Properties predicted by machine learning for known or invented materials (not calculations).

compound & space group & system & functional & remark & result \\
\hline
SiGe2O6 & Pbcn & Si vacancy, in the growth that favours it most & ML-r2SCAN with HSE06 band edges & further charges may be stable & formation energy with Fermi level in mid gap 7.13 eV \\
pyrochlore Tb$_{2}$Zr$_{2}$O$_{7}$ & - & - & ML-hybrid DFT (HSE06) & 4f levels left out & predicted band gap 4.60 eV \\
trivanadium silicide & No. 223 & paired V-on-Si and Si-on-V antisites, charge: 0 & ML-DFT (r2SCAN) & - & energy to exchange two nearby atoms 1.47 eV \\
MnTi$_{2}$S$_{6}$ & No. 162 & Al$_\text{Ti}$ center & an ML model of the study of a defect (r2SCAN+rVV10, against HSE06's band edges) & further charges may be stable & defect's formation energy in mid-gap, under the growth that favours it 0.66 eV \\
BaSrCe$_{2}$O$_{6}$ & No. 148 & - & ML-hybrid DFT (HSE06) & - & electronic permittivity 3.91 \\
melt-quenched amorphous tellurium lanthanum titanium oxide (La/(Te+La+Ti) = 0.35, Ti/(Te+La+Ti) = 0.14) & - & - & ML-r2SCAN with HSE06's shift & a learned potential made the glass; this method failed a lab check & predicted Tauc gap 3.79 eV \\
CsKRuO$_{4}$ & No. 11 & - & ML-DFT (r2SCAN) & - & bulk modulus 22.0 GPa \\
monolayer SnSe on ZrN(100) & - & - & ML-r2SCAN+rVV10 & - & unrelaxed work of separation 1.34 J/m² \\
Cu$_{3}$Au (111)/WO$_{3}$ (001) & - & - & ML-r2SCAN+rVV10 & this method failed a lab check & work of separation 0.73 J/m² \\
GaY deposited on a-Al$_{2}$O$_{3}$ & - & - & ML-DFT (r2SCAN) & a learned potential made the glass; this method failed a lab check & effective work function 3.41 eV \\
Sr$_{3}$Pt & No. 63 & - & ML-r2SCAN+rVV10 & - & predicted band gap 0.00 eV \\
LiNiAsO$_{4}$ & No. 13 & - & ML-r2SCAN+U & - & mean electron effective mass 0.48 electron masses \\
Ni$_{3}$Mn deposited on a-ZrO$_{2}$ & - & - & ML-DFT (r2SCAN) & a learned potential made the glass & unrelaxed work of separation 1.88 J/m² \\
SrCdSe$_{2}$ & No. 123 & - & ML-DFT (r2SCAN) & - & bulk modulus 52 GPa \\
Cu$_{2}$AlBS$_{4}$ & No. 82 & Ge$_\text{B}$ center & ML-r2SCAN with HSE06 band edges & further charges may be stable & transition level above valence band (0/-1) 1.97 eV \\
CuScHf$_{3}$O$_{5}$ & No. 12 & - & ML-r2SCAN+rVV10 & - & bulk modulus 177 GPa \\
BaSi2O5 & Pnma & - & ML-hybrid DFT (HSE06) & - & predicted band gap 6.56 eV \\
Hf$_{6}$VIr$_{5}$ & No. 65 & (010) surface plane & ML-DFT (r2SCAN) & - & adsorption energy of N by r2SCAN -1.88 eV \\
Fe$_{5}$NiMo$_{6}$ClO$_{26}$ & No. 12 & temp. 300 K & ML-r2SCAN+U & - & isotopically pure lattice thermal conductivity 2.05 W/(m K) \\
6H-SiC (000-1)–ErPt$_{3}$ interface & - & - & ML-DFT (r2SCAN) & - & interface energy 1.02 J/m² \\
K$_{3}$BaCa$_{2}$BiSb$_{2}$ & No. 38 & - & ML-r2SCAN+rVV10 & - & hole mass 1.05 m_e \\
In0.25Al0.4375Ga0.3125N/In0.3125Al0.6875N on GaN(10−10) & - & - & ML-HSE06 with spin–orbit coupling & this method failed a lab check & hole barrier from the first layer into the second 0.00 eV \\
melt-quenched amorphous bismuth aluminum oxide (Bi$_{0.62}$Al$_{0.38}$O$_{1.5}$) & - & - & ML-r2SCAN+rVV10 & a learned potential made the glass & Young's modulus 62 GPa \\
Sr$_{10}$Al$_{4}$Si$_{6}$O & No. 71 & (105) surface plane & ML-DFT (r2SCAN) & - & work function 2.82 eV \\
TiMg$_{3}$ & No. 221 & (221) surface plane & ML-DFT (r2SCAN) & - & work function 3.74 eV \\
PtSi$_{15}$O$_{32}$ & No. 5 & - & ML-DFT (r2SCAN) & - & hole mass 16.2 m_e \\
a-La$_{0.9}$Pr$_{0.1}$O$_{1.5}$ on a GaN substrate & - & - & ML-r2SCAN with hybrid band edges & a learned potential made the glass; this method failed a lab check; 4f levels left out & electron barrier 1.65 eV \\
ScNi2Ga on GaP(110) & - & - & ML-DFT (r2SCAN) & - & interface energy 0.13 J/m² \\
NaLiZr9USe15 & Fmm2 & - & ML-DFT (r2SCAN) & - & plasma frequency 1.69 eV \\
Gd$_{2}$ZrC$_{2}$ & No. 164 & - & ML-DFT (r2SCAN) & - & bulk modulus 94 GPa \\
In8Ga4As9P3 & P-1 & - & ML-r2SCANh & without LO-TO splitting & highest zone-center phonon frequency 331 cm⁻¹ \\
Na3Sr3AlP4 & Cc & at 300 K & ML-r2SCAN+rVV10 & - & isotopically pure lattice thermal conductivity 1.34 W/(m K) \\